## amorphous Al$_{23.6}$Mg$_{12}$B$_{7.3}$O$_{54.2}$N$_{2.9}$
ML-r²SCAN+rVV10 results
remark: a learned potential made the glass
formation energy: -2.94 eV per atom

## amorphous calcium tantalum phosphorus oxide (Ca$_{0.6}$Ta$_{0.34}$P$_{0.06}$O$_{1.6}$)
ML-r²SCAN+rVV10 results
remark: a learned potential made the glass
formation energy: -3.22 eV per atom

## amorphous W87P13
ML-r²SCAN results
remark: a learned potential made the glass
formation energy: 0.28 eV per atom

## amorphous Sn58Hf36B6 oxide
ML-r²SCAN+rVV10 results
remark: a learned potential made the glass
formation energy: -2.47 eV per atom

## amorphous Te-Se-Ga (38 at.% Se and 7 at.% Ga, balance Te)
ML-r²SCAN+rVV10 results
remark: a learned potential made the glass
formation energy: -0.01 eV per atom

## amorphous Nb-Ir-Ti (30 at.% Ir and 23 at.% Ti, balance Nb)
ML-r²SCAN results
remark: a learned potential made the glass
formation energy: -0.33 eV per atom

## amorphous Co-N-Ta (43 at.% N and 10 at.% Ta, balance Co)
ML-r²SCAN results
remark: a learned potential made the glass
formation energy: -0.03 eV per atom

## amorphous Zr65Y35 oxynitride with 42% N
ML-r²SCAN+rVV10 results
remark: a learned potential made the glass
formation energy: -2.84 eV per atom